Estimates for ideal, clean interfaces

With ML-estimated r2SCAN+rVV10, we obtain for a film of cubic YbPd(110) on rhombohedral GaF3(10-14) (remark: this method failed a lab check: work of separation) a work of separation (WoS) of 2.25 J/m^2.
With ML-estimated r2SCAN+rVV10, we obtain for a film of cubic HoMg(100) on cubic Li(100) a work of separation (WoS) of 1.32 J/m^2.